YPdAl (space group Pnma) by ML-r²SCAN => shear modulus 33.8 GPa